Estimates for ideal, clean interfaces

Pm3̄m BaMoO₃(110) with a Fm3̄m Co(100) overlayer | ML-estimated r2SCAN+rVV10 | work of separation 1.7 J/m²
P4₂/nmc ZrO₂(101) with a P6₃/mmc Tl(101̄1) overlayer | ML-estimated r2SCAN+rVV10 (remark: this method failed a lab check: work of separation) | work of separation 0.5 J/m²
I4/mmm MoSi₂(110) with a Pm3̄m HoHg(111) overlayer | ML-estimated r2SCAN+rVV10 | work of separation 2.8 J/m²
P63/mmc WSe2(0001) on P-43m Cu3NbSe4(110) | ML-estimated r2SCAN+rVV10 | work of separation 0.4 J/m²
I4/mmm BaO₂(001) with a P6₃/mmc Be(0001) overlayer | ML-estimated r2SCAN+rVV10 (remark: this method failed a lab check: work of separation) | work of separation 0.8 J/m²
P-6m2 WN(10-12) on Fm-3m LiH(100) | ML-estimated r2SCAN+rVV10 (remark: this method failed a lab check: work of separation) | work of separation 2.3 J/m²
Ibam V6Si5(011) on Cmcm Pd3Te2(010) | ML-estimated r2SCAN+rVV10 | work of separation 2.7 J/m²
R3m InSe(0001) with a C2/m Nb₂Se(100) overlayer | ML-estimated r2SCAN+rVV10 (remark: this method failed a lab check: work of separation) | work of separation 0.8 J/m²
Pnma YAlO₃(100) with an I4/m Zr₅Te₄(100) overlayer | ML-estimated r2SCAN+rVV10 (remark: this method failed a lab check: work of separation) | work of separation 1.1 J/m²
Fm3̄m BaF₂(110) with a Fd3̄m MgCu₂(111) overlayer | ML-estimated r2SCAN+rVV10 (remark: this method failed a lab check: work of separation) | work of separation 1.1 J/m²
R-3c Ga2O3(01-12) on I4/mmm Sr4P2O(101) | ML-estimated r2SCAN+rVV10 | work of separation 1.7 J/m²
BiOCl(001)/V(110) interface | ML-estimated r2SCAN+rVV10 (remark: this method failed a lab check: a work of adhesion's change between two substrates) | work of separation 1.6 J/m²
Pmn2₁ Te₂SO₇(110) with a Fd3̄m LaRh₂(111) overlayer | ML-estimated r2SCAN+rVV10 (remark: this method failed a lab check: work of separation) | work of separation 1.9 J/m²
Fm3̄m PbS(111) with a R3̄m LiRhO₂(101̄4) overlayer | ML-estimated r2SCAN+rVV10 | work of separation 0.7 J/m²
P4̄3m Cu₃TaSe₄(100) with a C2/m CoGe(001) overlayer | ML-estimated r2SCAN+rVV10 (remark: this method failed a lab check: work of separation) | work of separation 1.6 J/m²
P4/mbm V₃B₂(110) with an I4/mcm Ni₂B(101) overlayer | ML-estimated r2SCAN+rVV10 | work of separation 5.2 J/m²
I4̄2d CuInTe₂(001) with a Pm3̄m NbO(100) overlayer | ML-estimated r2SCAN+rVV10 (remark: this method failed a lab check: work of separation) | work of separation 2.6 J/m²
P2₁/m TaSe₃(001) with a P2₁3 PdGa(110) overlayer | ML-estimated r2SCAN+rVV10 | work of separation 1.2 J/m²
Fm3̄m Rh(100) with a P6₃/mmc Tl(0001) overlayer | ML-estimated r2SCAN+rVV10 | work of separation 2.8 J/m²
C2/c YNbO₄(010) with an I4/mmm VNi₃(101) overlayer | ML-estimated r2SCAN+rVV10 (remark: this method failed a lab check: work of separation) | work of separation 1.8 J/m²
anatase-structured TiO₂(001)/Ga(010) interface | ML-estimated r2SCAN+rVV10 (remark: this method failed a lab check: a work of adhesion's change between two substrates) | work of separation 0.7 J/m²
P3̄m1 Ta₂C(0001) with a Fm3̄m NbN(100) overlayer | ML-estimated r2SCAN+rVV10 | work of separation 3.5 J/m²
I4̄2d AgAlSe₂(110) with a Pmmn Cu₃Sn(021) overlayer | ML-estimated r2SCAN+rVV10 (remark: this method failed a lab check: work of separation) | work of separation 1 J/m²
Fd-3m YIr2(110) on Fm-3m ZrO2(110) | ML-estimated r2SCAN+rVV10 (remark: this method failed a lab check: work of separation) | work of separation 2.3 J/m²